Estimates, from a fitted model

Table. ML-estimated transverse sound velocity [km/s].
TiCl5: 1.58
Na2CdSiS4: 2.17
Cu0.5Ag0.5BiTe2 (I-42d, No. 122): 1.40
TiVFe: 3.18
Si6Cd3Co20: 3.08
Ga0.04Cu2Ge0.96Se3: 2.03
BaCrTe3: 1.64
BaC6O10: 2.05
Ca0.92Ni4Sb5.45Sn6.55: 2.40
CaNb2As2 (I4/mmm, No. 139): 2.84
CeCuAs2: 2.40
Tl2Ga0.15Sn0.85Se3: 1.20
Cs3InAs2: 1.26
Ca2Mn3Cu9As7: 2.25
ZrInCo: 2.63
MgRhNb: 2.48
BaCuSb: 2.30
Sc3Al5O12: 5.5
Sr4SiSb4 (P-43n, No. 218): 2.11
Cs2Nd2SnBr12: 1.25
Sn0.2In0.8: 0.95
PtBr2: 1.13
Nd3Si2C2: 3.00
ZrPtPd: 2.04
TmPtRh: 2.22
SrSiS3: 2.52
Na0.6Rb0.4Br: 1.64
Ba0.97Pb0.03TiO3: 3.55
Sb3AsS2: 2.00
DySbGa: 2.25
Fe2Se3: 1.77
V0.85Sb0.15O1.01: 3.59